# Values estimated by a neural network for materials that may not exist (not first-principles results)

| crystal | space group | functional | strongest infrared line [cm-1] |
|---|---|---|---|
| Sr2ScCrO6 | C2/m | ML-r2SCAN+U and HSE06 | 284 |
| InZn₃AgTe₅ | P1 | ML-r2SCAN meta-GGA | 171 |
| Li₃KTe₂ | C2/m | ML-r2SCAN and HSE06 | 255 |
| Al₂NbMn₄GeO₁₁ | Pmna | ML-r2SCAN+U and HSE06 | 490 |
| SnKAs | P6₃mc | ML-r2SCAN meta-GGA | 168 |
| AuGaS | P4/nmm | ML-r2SCAN meta-GGA | 272 |
| Pb₃In₂Se₇ | P2₁/m | ML-r2SCAN meta-GGA | 88 |
| AgAmO₂ | R-3m | ML-r2SCAN and HSE06 | 334 |
| TaMn2Au5F22 | P21/c | ML-r2SCAN and HSE06 | 568 |
| ZnGe₂F₆ | P2₁/c | ML-r2SCAN+U and HSE06 | 458 |
| CdGeAu2O6 | Fddd | ML-r2SCAN meta-GGA | 661 |
| Ag₂SrGeS₄ | Pmm2 | ML-r2SCAN meta-GGA | 354 |
| Mn₂ReO₇P | R-3 | ML-r2SCAN+U and HSE06 | 983 |
| CuTbPbSe₃ | Pnma | ML-r2SCAN meta-GGA | 110 |
| Cu2Mn3Se4 | Pna21 | ML-r2SCAN meta-GGA | 204 |
| CdAg₂SeI₂ | Cmc2₁ | ML-r2SCAN+rVV10 and r2SCAN | 164 |